A fitted model's guesses for known or invented materials (not first-principles results):

[ML-r2SCAN] (001) NaBiTiO4 surface (P2_1/c, No. 14): valence band maximum below the vacuum level = 5.48 eV
[ML-r2SCAN] Y3Sb/a-HfSiO4 stack, interfacial oxygen 2 nm⁻² (remark: a learned potential made the glass): work of adhesion Wad for rigid separation = 2.82 J m-2
[ML-r2SCAN+rVV10] LaSc4S6 (Cmcm, No. 63): bulk modulus K = 91 GPa
[ML-r2SCAN] Rh impurity in Ru at T = 600 K: grain boundary segregation free energy = -0.19 eV
[ML-r2SCAN+rVV10] melt-quenched amorphous Zr28.4Ba3.8Ti2.4O65.4 (remark: a learned potential made the glass): dens. = 5.34 g cm⁻³
[ML-r2SCAN] Pd-doped hcp-Co at 900 K: grain boundary segregation free energy = -0.26 eV
[ML-r2SCAN+rVV10] Y2Ni4GaGe3 (P4mm), (100) surface: vacuum work function = 4.27 eV
[ML-r2SCAN+rVV10 with HSE06 band edges] berlinite-structured AlPO4(10−12) with a Rh(001) overlayer: n-type Schottky barrier = 3.21 eV
[ML-r2SCAN] Bi (I4/mmm, No. 139), dilute Al impurity: solution enthalpy referenced to the pure solute element = 0.62 eV
[ML-r2SCAN] Ni2Rh3Pt (C2/m): ħω_p = 5.18 eV
[ML-r2SCAN] BYO3 (R-3, No. 148): electronic dielectric permittivity εel (r2SCAN meta-GGA) = 3.31
[ML-r2SCAN+rVV10] Cs4TlSbCl12 (I41/amd): electron band mass = 0.96 m_e
[ML-r2SCAN] KNpO3 (R3m, No. 160): electron band mass = 4.2 m_e
[ML-r2SCAN+rVV10] (120) Li6MgIn2 surface (Pnnm, No. 58): surface formation energy = 0.72 J m-2
[ML-PBEsol] TiNb4Mo3 (P4/mmm, No. 123): electrical resistivity at 300 K = 16.2 uOhm cm
[ML-r2SCAN] AgGaSiO4 (R3, No. 146): electron band mass = 0.46 m_e